Neural-network predictions for materials that may not exist (not first-principles results)

Within ML-r2SCAN meta-GGA, Zn₃ScRhO₆ (zinc scandium rhodium oxide) [#160] is found to have a theoretical density of 5.8 g/cm3.
BeBr₂ (beryllium bromide) [#164] was studied in ML-r2SCAN+U, where its theoretical density equals 3.7 g/cm3.
C₁₀H₉LiF₃N₃O₃S [#2] was studied in ML-r2SCAN+rVV10, where its theoretical density equals 1.7 g/cm3.
the Cu-Pd-Ga compound Cu₄Pd₄Ga [#139] was studied in ML-r2SCAN meta-GGA, where its theoretical density equals 10 g/cm3.
C₁₆H₁₄O₅ [#2] was studied in ML-r2SCAN+rVV10, where its theoretical density equals 1.5 g/cm3.
Within ML-r2SCAN meta-GGA, ErRhAl [P-62m] is found to have a theoretical density of 8.8 g/cm3.
Within ML-r2SCAN+rVV10, Cu₂MoTe₆ (copper molybdenum telluride) [#12] is found to have a theoretical density of 6.9 g/cm3.
Within ML-HSE06 hybrid DFT, S₅SeZn₆ [#115] is found to have a theoretical density of 4.3 g/cm3.